Estimates, from a fitted model

ML-estimated bulk modulus B [GPa]
MnZrO3 = 162
PVFeAl = 152
Bi3NbI = 35.4
SiCu3 = 145
NiN2 = 208
YAu3Sc = 112
Ni2Mo3C0.77N0.23 = 325
Eu2CoO4 = 140
MoNO = 221
CaSe0.08S0.92O4 = 57
Ba2AlReO6 = 170
Fm-3m Cu0.8Mg0.2O = 126
Tb2CrO6 = 128
Ge2Ga3 = 65
Nd4Y2S3N4 = 91
S2O5 = 9.2